Please note that all values here are machine-learned estimates of the indicated method's results, not actual calculations or measurements. Some random noise has been added.

The short answer is that the surrogate HSE06 sequential binding energy (energy with which the preformed neutral cluster holds one further neutral interstitial) for germanium containing the Cl_i defect attached to the vacancy-centred Si4V cluster is 2.7 eV.
Question: For a complex of one vacancy and three S and one P on adjoining lattice sites in Ge (Fd-3m) (remark: all defects neutral), what is the cumulative binding energy in surrogate HSE06? Answer: 7.8 eV.
The total vacancy-dopant binding energy obtained with surrogate HSE06 for the vacancy-dopant cluster P3NV in Ge (Fd-3m) (remark: all defects neutral) is 6.3 eV.
Surrogate HSE06 | one H atom in an interstitial position trapped by a monovacancy with two Te substituted in its first shell in Si (remark: all defects neutral) | incremental interstitial binding energy | about 2.5 eV
Here the binding energy (cost of moving the two defects far apart, all species neutral) for a defect pair in SiGe, ordered as zinc blende (the real alloy is random) with Pd occupying one Si site next to the Au_i defect is given by surrogate HSE06 as about 1.8 eV.
Note that the surrogate HSE06 total binding energy for the dopant-decorated vacancy BMg3V in Ge (Fd-3m) (remark: all defects neutral) is 2.89 eV.
The table lists the surrogate HSE06 neutral-pair binding energy (positive when the pair is more stable than its separate neutral parts) for the 1NN complex of N on the Si sublattice with one Mo atom in an interstitial position in silicon as 1.8 eV.
Within surrogate HSE06, the sequential binding energy (energy with which the preformed neutral cluster holds one further neutral interstitial) for the defect in silicon made by adding vanadium at an interstitial site to a vacancy whose nearest neighbours include four In comes to 1.6 eV.
In the surrogate HSE06 description of Mn at an interstitial site adjacent to the B-on-Ge substitution in germanium (remark: all defects neutral), the defect-pair binding energy is 1.7 eV.
[surrogate HSE06] The pair stabilization energy (energy saved by combining two neutral defects into a neutral complex) for the 1NN complex of Au occupying one Si site with one Cu atom in place of a host Si atom in SiGe (F-43m) is 0.89 eV.
Entry for an interstitial Mn atom trapped by a cluster of four Te substituted next to a vacancy in Si (Fd-3m) (remark: all defects neutral): surrogate HSE06 interstitial trapping energy = about 0.5 eV.
Based on surrogate HSE06, the binding energy (separated minus paired, all defects neutral) for the nearest-neighbour configuration of the Se_Si substitutional defect and the Zr-on-Si substitution in Si is estimated at about 1.18 eV.
When Si containing the Ag_i defect attached to the dopant-decorated vacancy As4V (remark: all defects neutral) is treated with surrogate HSE06, the interstitial-to-cluster binding energy is 2.81 eV.
For the La_Ge substitutional defect in the first coordination shell of the Cr interstitial in SiGe, ordered as zinc blende (the real alloy is random), surrogate HSE06 gives the pair binding strength (energy by which the neutral pair lies below its separate neutral constituents) as 2.1 eV.
